compound & symmetry & case & method & result \\
\hline
MgBe2P2 & P-4m2 & interstitial phosphorus diffusion, path: the easiest & ML-r2SCAN+rVV10 on a learned potential's paths & migration barrier 0.6 eV \\
CaLa2Au3 & P4/mmm & paired Au-on-Ca and Ca-on-Au antisites, charge: 0 & ML-DFT-r2SCAN & energy to exchange two nearby atoms 1.5 eV \\